## rhombohedral SrMgAsI (space group #166)
ML-r2SCAN results
r2SCAN gap without SOC: 2.23 eV

## LiCN2H (space group Pbcm)
ML-r2SCAN results
r2SCAN gap without SOC: 4.75 eV

## rhombohedral TlSnBr3 (space group #161)
ML-r2SCAN results
r2SCAN gap without SOC: 2.91 eV

## triclinic C11H10BrNb3O (space group #2)
ML-r2SCAN results
r2SCAN gap without SOC: 1.63 eV

## CaHgAl2Br8 (space group R-3)
ML-r2SCAN results
r2SCAN gap without SOC: 3.33 eV

## Cs3Cu2Br5 (space group Pnma)
ML-r2SCAN results
r2SCAN gap without SOC: 2.77 eV

## rhombohedral Cu2La2MgTi3O12 (space group #166)
ML-r2SCAN results
r2SCAN gap without SOC: 0.73 eV

## cubic CuScCr4S8 (space group #216)
ML-r2SCAN results
r2SCAN gap without SOC: 1.09 eV

## orthorhombic Ba2ZnTeS5 (space group #36)
ML-r2SCAN results
r2SCAN gap without SOC: 0.83 eV

## tetragonal CsFrGa2F8 (space group #82)
ML-r2SCAN results
r2SCAN gap without SOC: 6.45 eV

## Cs3Tl3AuICl10 (space group P-1)
ML-r2SCAN results
r2SCAN gap without SOC: 1.17 eV

## tetragonal PbSbO2At (space group #107)
ML-r2SCAN results
r2SCAN gap without SOC: 1.30 eV

## rhombohedral FrCsTl2Br8 (space group #148)
ML-r2SCAN results
r2SCAN gap without SOC: 2.25 eV

## monoclinic Rb2TlInCl6 (space group #14)
ML-r2SCAN results
r2SCAN gap without SOC: 3.27 eV

## monoclinic C17H16N2O5 (space group #9)
ML-r2SCAN results
r2SCAN gap without SOC: 2.36 eV

## KRb3Sn2Bi4S11 (space group Immm)
ML-r2SCAN results
r2SCAN gap without SOC: 0.88 eV

## RbPBrSe3 (space group C2/m)
ML-r2SCAN results
r2SCAN gap without SOC: 1.37 eV

## rhombohedral Ag2SnW3O12 (space group #166)
ML-r2SCAN results
r2SCAN gap without SOC: 2.19 eV

## monoclinic C2H8ClOS (space group #14)
ML-r2SCAN results
r2SCAN gap without SOC: 5.34 eV

## tetragonal PrOI (space group #129)
ML-r2SCAN results
remark: 4f levels left out
r2SCAN gap without SOC: 4.10 eV

## tetragonal O2H10Cl2N2Pt (space group #128)
ML-r2SCAN results
r2SCAN gap without SOC: 1.80 eV

## monoclinic C10H12I8N2Se (space group #15)
ML-r2SCAN results
r2SCAN gap without SOC: 1.21 eV

## monoclinic O3H4N4 (space group #14)
ML-r2SCAN results
r2SCAN gap without SOC: 3.70 eV

## hexagonal BaSc2TiSe3O12 (space group #176)
ML-r2SCAN results
r2SCAN gap without SOC: 3.55 eV

## rhombohedral TlEuSeCl (space group #160)
ML-r2SCAN results
r2SCAN gap without SOC: 0.35 eV

## rhombohedral KLiPb2Br6 (space group #146)
ML-r2SCAN results
r2SCAN gap without SOC: 3.39 eV

## trigonal Sr15Ac2Sc7Pa7S46 (space group #157)
ML-r2SCAN results
r2SCAN gap without SOC: 1.87 eV

## monoclinic K3Nb2S11 (space group #15)
ML-r2SCAN results
r2SCAN gap without SOC: 1.73 eV

## CsZnLaS3 (space group Cmcm)
ML-r2SCAN results
r2SCAN gap without SOC: 3.13 eV

## orthorhombic Ca2SnTe3 (space group #71)
ML-r2SCAN results
r2SCAN gap without SOC: 1.37 eV

## Sr11Os4O24 (space group C2/c)
ML-r2SCAN results
r2SCAN gap without SOC: 0.37 eV

## CsBa2SnO4Cl (space group I4/mcm)
ML-r2SCAN results
r2SCAN gap without SOC: 3.66 eV